According to ML-r2SCAN with HSE06 band edges, Cl on S's site in RhSnS (space group P21/c) (in the growth that favours it most) (remark: further charges may be stable) has a formation energy (EF = Eg/2) of 1.17 eV.

At the ML-r2SCAN+rVV10 with HSE06 band edges level, the point defect v_{Cs} in ordered Cs₀.₅Na₀.₅Mg₄SbTe₃ (space group #164) (under the most favorable growth conditions for the defect) (remark: further charges may be stable) shows a formation energy (EF = Eg/2) of 0.35 eV.

According to ML-r2SCAN with HSE06 band edges, the point defect Zr_{Si} in orthoenstatite magnesium metasilicate (under the most favorable growth conditions for the defect) (remark: further charges may be stable) has a formation energy (EF = Eg/2) of 1.96 eV.

According to an ML model of the study of a defect (r2SCAN, against HSE06's band edges), the point defect Auᵢ in GaYO₃ (space group #62) (remark: further charges may be stable) has a defect formation energy E_f (EF at midgap, most favorable chemical potentials) of 7.27 eV.

According to an ML model of the study of a defect (r2SCAN, against HSE06's band edges), the point defect S_{N} in Mg₂SrN₂ (space group #164) (remark: further charges may be stable) has a defect formation energy E_f (EF at midgap, most favorable chemical potentials) of 1.58 eV.

According to ML-r2SCAN+rVV10 with HSE06 band edges, interstitial H in GeSnS3 (space group P21/c) (in the growth that favours it most) (remark: further charges may be stable) has a formation energy (EF = Eg/2) of 1.21 eV.

At the ML-r2SCAN with HSE06 band edges level, the point defect Y_{Ca} in grossite (calcium dialuminate) (under the most favorable growth conditions for the defect) (remark: further charges may be stable) shows a formation energy (EF = Eg/2) of -1.13 eV.

According to ML-r2SCAN+rVV10 with HSE06 band edges, the point defect Zr_{La} in LaSrSbTe (space group #160) (under the most favorable growth conditions for the defect) (remark: further charges may be stable) has a formation energy (EF = Eg/2) of 0.62 eV.

At the ML-r2SCAN with HSE06 band edges level, the point defect Hᵢ in HfCu₂Te₂Se (space group #12) (under the most favorable growth conditions for the defect) (remark: further charges may be stable) shows a formation energy (EF = Eg/2) of 1.66 eV.

According to an ML model of the study of a defect (r2SCAN, against HSE06's band edges), interstitial C in Cs3Au3Bi2 (space group R-3m) (remark: further charges may be stable) has a defect formation energy E_f (EF at midgap, most favorable chemical potentials) of 4.05 eV.

At the ML-r2SCAN+rVV10 with HSE06 band edges level, interstitial Bi in LaBi3S6 (space group P21/m) (in the growth that favours it most) (remark: further charges may be stable) shows a formation energy (EF = Eg/2) of 0.68 eV.

At the ML-r2SCAN+rVV10 with HSE06 band edges level, the point defect Hᵢ in Ba₂GeSb₄S₁₀ (space group #135) (under the most favorable growth conditions for the defect) (remark: further charges may be stable) shows a formation energy (EF = Eg/2) of 0.92 eV.

According to an ML model of the study of a defect (r2SCAN, against HSE06's band edges, with one trapped carrier's self-interaction removed), the point defect As_{Si} in SiC (silicon carbide) (space group #186) (remark: further charges may be stable) has a defect formation energy E_f (EF at midgap, most favorable chemical potentials) of 1.58 eV.

At the ML-r2SCAN with HSE06 band edges level, the point defect Y_{Er} in Y₃ErO₆ (space group #5) (under the most favorable growth conditions for the defect) (remark: further charges may be stable) shows a formation energy (EF = Eg/2) of -0.13 eV.

According to an ML model of the study of a defect (r2SCAN, against HSE06's band edges), the point defect Clᵢ in ordered In₀.₇₅Al₀.₂₅P (space group #215) (remark: further charges may be stable) has a defect formation energy E_f (EF at midgap, most favorable chemical potentials) of 3.18 eV.

According to an ML model of the study of a defect (r2SCAN+rVV10, against HSE06's band edges), the point defect Br_{Se} in In₂Se₅ (space group #12) (remark: further charges may be stable) has a defect formation energy E_f (EF at midgap, most favorable chemical potentials) of 0.56 eV.